Estimates for ideal, clean interfaces

Task: estimate the ML-predicted r²SCAN+rVV10 result for Fm-3m Ag(111) on Pna21 CdP2(100) (remark: this method failed a lab check: work of separation).
Answer: work of separation 1.1 J/m²